Estimates, from a fitted model

For each compound: ML-estimated formation energy [eV/atom]; ML-estimated thermal conductivity [W m⁻¹ K⁻¹]; ML-estimated Debye characteristic temperature [K]
Sr2Ba7S3O18: -2.81 1.48 310
W2N: -0.18 28.5 410
Br3Tm: -2.16 1.31 140
CuMo2H6SeO11: -1.31 1.49 320
Sm2O2N2: -2.43 4.36 390
SeF6: -1.62 1.47 150
Pt7Na: -0.11 42.6 260
CsPb2ClO8: -0.81 1.44 190
WBi2O5: -1.66 1.73 270
Rb6CuCoPd3F22: -2.23 1.17 220
SiW3: -0.13 35.0 440
Fe2S3: -0.54 5.1 380
Ti6Ag2O13: -2.81 2.16 470
Ni2VGe: -0.33 10.1 270
MoCuBa2O6: -2.43 2.31 360
IrSi2: -0.50 44.0 310
K2CoF6: -2.42 1.64 240
YBr0.1H1.8: -0.83 23.5 440
Ce7Mg2Si3Ge4: -0.76 1.33 270
Si3Er: -0.42 22.0 410
MoCdMg2O6: -2.33 3.07 460
MnNO4: -0.94 2.57 320
SnCoTi2: -0.42 9.9 350
Li3MnIn2Cl3O16: -1.03 1.95 320